Source of all values: a machine-learned model estimating the named method's output, not calculations or measurements. Some random noise has been added.

What does estimated r²SCAN give for the interfacial dopant segregation energy of the Se_Si substitutional defect at the interface between CaGe$_2$ (CaSi2 type) and Si (111) (remark: an idealized interface)? -1.70 eV.
The segregation energy per dopant atom for the V$_3$Si/Ge (110) interface with the P-on-Ge substitution (remark: an idealized interface), according to estimated r²SCAN, is about -2.4 eV.
Note that the estimated r²SCAN dopant segregation energy (positive if the dopant prefers the semiconductor interior to every interface site) for the vanadium interstitial at the SiGe (100) face beneath a layer of Mg (hcp) (remark: an idealized interface) is -2.22 eV.
For the Au_i defect at the interface between PdSn$_4$ (relaxed from COD 1536196) and Si (110) (remark: an idealized interface), we find the estimated r²SCAN best-site segregation energy (interface minus semiconductor interior) to be -2.6 eV.
Within estimated r²SCAN, the bulk-to-interface transfer energy (dopant energy at the best interface site minus that in the semiconductor) for the In_Si substitutional defect at an interface site in the Al/Si (110) stack (remark: an idealized interface) comes to -1.2 eV.
If estimated r²SCAN is used for an interface between a-AlO$_{1.29}$N$_{0.14}$ and Si (100) containing one Cr atom in an interstitial position (remark: an idealized interface; a learned potential made the glass), the resulting dopant segregation energy (positive if the dopant prefers the semiconductor interior to every interface site) is 0.05 eV.
